Estimates for ideal, clean interfaces

| compound | theory | remark | ideal work of separation [J/m²] |
|---|---|---|---|
| P4/mbm YB4(001) on Pm-3m TbZn(100) | ML-r2SCAN+rVV10 | - | 3.99 |
| P-43m Cu3TaSe4(110) on Fd-3m ZnCr2O4(110) | ML-r2SCAN+rVV10 | - | 1.31 |
| body-centered cubic Mo (111) on cubic NaCl (100) | ML-r2SCAN+rVV10 | this method failed a lab check: work of separation | 0.74 |
| orthorhombic As$_2$SO$_6$ (001) on trigonal Te (10$\bar{1}$0) | ML-r2SCAN+rVV10 | - | 0.21 |
| trigonal PtSe$_2$ (0001) on hexagonal Be (0001) | ML-r2SCAN+rVV10 | - | 0.49 |
| fcc Cu (111) on rhombohedral YI$_3$ (0001) | ML-r2SCAN+rVV10 | this method failed a lab check: work of separation | 0.36 |
| orthorhombic VB (111) on tetragonal RuIn$_3$ (101) | ML-r2SCAN+rVV10 | this method failed a lab check: work of separation | 2.77 |
| hexagonal MoN (11$\bar{2}$0) on tetragonal AlGaAs$_2$ (100) [zincblende (110)] | ML-r2SCAN+rVV10 | this method failed a lab check: work of separation | 1.82 |
| fcc Cu (111) on cubic PbTe (110) | ML-r2SCAN+rVV10 | this method failed a lab check: work of separation | 1.24 |
| hexagonal Mg (10$\bar{1}$1) on orthorhombic V$_2$B$_3$ (010) | ML-r2SCAN+rVV10 | - | 3.22 |
| CsCl-type VTc (110) on orthorhombic Zr$_3$AlN (001) | ML-r2SCAN+rVV10 | - | 4.1 |
| rhombohedral Bi$_4$Se$_3$ (0001) on TiSi$_2$ (001) [Fddd] | ML-r2SCAN+rVV10 | - | 0.77 |